crystal, space group, functional, result
KYSe2O6, Pnma, ML-r2SCANh, electronic permittivity 2.8
LiMg6GaO8, Fm-3m, ML-r2SCAN meta-GGA, electronic permittivity by r2SCAN 3.1
Ga2AuNaTe4, P3, ML-r2SCAN meta-GGA, electronic permittivity by r2SCAN 9
ScLuSi2S6, Cc, ML-HSE06 hybrid DFT, electronic permittivity 5.2
Lu6Ba5Se4S10, Immm, ML-HSE06 hybrid DFT, electronic permittivity 5.4
K7Li21Br10O9, C2, ML-r2SCAN meta-GGA, electronic permittivity 2.7
PdCuTeO6, C2/c, ML-r2SCAN meta-GGA, electronic permittivity 6.7
ScCuGe2BiAuO10, Pc, ML-r2SCAN+U, electronic permittivity 6.9